Ni6CuAl [P4/mmm] was studied in ML-DFT (r2SCAN) (remark: without LO-TO splitting), where its top zone-centre optical mode equals 343 cm⁻¹.
Tl6As2Se3S3 [C2/c] was studied in ML-r²SCAN+rVV10 (remark: without LO-TO splitting), where its top zone-centre optical mode equals 339 cm⁻¹.
CrTe8Se7O32 [P1] was studied in ML-DFT (r2SCAN) (remark: without LO-TO splitting), where its top zone-centre optical mode equals 879 cm⁻¹.
Within ML-r²SCANh, Ac4Lu2I3Br15 [Pna2_1] (remark: without LO-TO splitting) is found to have a top zone-centre optical mode of 188 cm⁻¹.
Na6Pa3Bi5I6O36 [P21/c] was studied in ML-r²SCAN+U (remark: without LO-TO splitting), where its top zone-centre optical mode equals 790 cm⁻¹.
SbPdSn [F-43m] was studied in ML-DFT (r2SCAN) (remark: without LO-TO splitting), where its top zone-centre optical mode equals 151 cm⁻¹.
hafnium(IV) carbide [Fm-3m] was studied in ML-DFT (r2SCAN) (remark: without LO-TO splitting), where its top zone-centre optical mode equals 384 cm⁻¹.
Cs2Zn3O4 [Ibam] was studied in ML-DFT (r2SCAN) (remark: without LO-TO splitting), where its top zone-centre optical mode equals 559 cm⁻¹.
Within ML-r²SCAN+U, ScCr2SiO6 [Cc] (remark: without LO-TO splitting) is found to have a top zone-centre optical mode of 919 cm⁻¹.
Within ML-DFT (r2SCAN), YBi3Ta12O36 [Cm] (remark: without LO-TO splitting) is found to have a top zone-centre optical mode of 957 cm⁻¹.
Within ML-DFT (r2SCAN), ThFeSi [P4/nmm] (remark: without LO-TO splitting) is found to have a top zone-centre optical mode of 321 cm⁻¹.
Within ML-DFT (r2SCAN), RbLaP4O12 [P2_1] (remark: without LO-TO splitting) is found to have a top zone-centre optical mode of 1309 cm⁻¹.
Within ML-DFT (r2SCAN), La7Zr24SnN8 [Pm-3m] (remark: without LO-TO splitting) is found to have a top zone-centre optical mode of 501 cm⁻¹.
Within ML-DFT (r2SCAN), MgPd2Zn [Fm-3m] (remark: without LO-TO splitting) is found to have a top zone-centre optical mode of 254 cm⁻¹.
Within ML-r²SCAN+U+rVV10, CsTlMnCl4 [P2_1/m] (remark: without LO-TO splitting) is found to have a top zone-centre optical mode of 304 cm⁻¹.
MgPtTeO6 [P42nm] was studied in ML-r²SCAN+U (remark: without LO-TO splitting), where its top zone-centre optical mode equals 787 cm⁻¹.